Crystal  Symmetry  Theory  Result
Pd3Al2Se2  R-3m  ML-r2SCAN meta-GGA  average volume per atom 18.0 Å^3/atom
In3GeTe3Pd2Ru  P-4m2  ML-r2SCAN meta-GGA  elastic stiffness C11 118 GPa